Estimates, from a fitted model

compound | ML-estimated elastic constant C44 [GPa]
Ti0.92Hf0.08B2 | 264
PtP (I4_1md, tetragonal) | 47.8
Sr0.177Pt2.7722Al0.9088Be0.142 | 82
Cu0.99Au0.01 | 76
Rb2SeBr6 | 9.4
Pt0.3Pd0.7 | 79
CeMg2 | 21.2
Rb3K0.5Cs0.5Cr2O8 | 10.9